Ca2MgO6W (space group I4/m), Va_W, at the allowed chemical potentials that minimize its formation energy; ML-r2SCAN with HSE06 band edges (remark: further charges may be stable); energy of formation for net charge -1 with the electron chemical potential at the VBM: 10.02 eV
IrSSb (space group Pbca), N_S, at the allowed chemical potentials that minimize its formation energy; ML-r2SCAN with HSE06 band edges (remark: further charges may be stable); energy of formation for net charge -1 with the electron chemical potential at the VBM: 4.14 eV